Estimates, from a fitted model

compound | ML-estimated refractive index
Rh0.067Ir0.603Se2 | 4.23
rhombohedral Ba3Y4O9 (R3) | 1.94
F6PdTl2 | 1.77
Ge3(CrO3)4 | 2.13
Cs3Sr3GdBr6Cl6 | 1.66
cubic ScAlF6 (Fm-3m) | 1.37
SmYO3 | 2.02
cubic Rb2GeCl6 (Fm-3m) | 1.67
In0.68La0.32N | 2.86
I2O7 | 1.98
H1.4Br0.6 | 1.62
CdRb2S8Sb4 | 2.67
Ca2GeInN | 3.32
ZnFeGeO4(OH) | 1.99
FeSi0.97Sn0.03 | 4.33
Cs2CuI4 | 1.88